Estimated by a model fitted to DFT

Within ML-r²SCAN+rVV10, Au(111) (Fm-3m) covered by YGa2(0001) (P6/mmm) is found to have an ideal work of separation of 2.9 J/m2. Cu2HgGeS4(001) (I-42m) covered by ZrTe(10-10) (P-6m2) was studied in ML-r²SCAN+rVV10 (remark: this method failed a lab check: work of separation), where its ideal work of separation equals 0.55 J/m2. Within ML-r²SCAN+rVV10, Imm2 Cu2SnTe3(101) on Fm-3m LuS(100) is found to have an ideal work of separation of 0.89 J/m2. Within ML-r²SCAN+rVV10, Be(0001) (P63/mmc) covered by ZrAl3(001) (I4/mmm) is found to have an ideal work of separation of 2.64 J/m2. Within ML-r²SCAN+rVV10, NdScO3(001) (Pnma) covered by NaErS2(10-14) (R-3m) is found to have an ideal work of separation of 1.09 J/m2. Within ML-r²SCAN+rVV10, Ce(111) deposited on NbO(110) (niobium monoxide type) (remark: this method has passed no lab check, and failed one on pairs that react) is found to have an ideal work of separation of 3.15 J/m2. Sb2TeSe2(0001) (R3m) covered by MoO2(101) (P42/mnm) was studied in ML-r²SCAN+rVV10 (remark: this method failed a lab check: work of separation), where its ideal work of separation equals 0.54 J/m2. Li2AgSb(100) (F-43m) covered by ScNi2(100) (Fd-3m) was studied in ML-r²SCAN+rVV10 (remark: this method failed a lab check: work of separation), where its ideal work of separation equals 2.02 J/m2.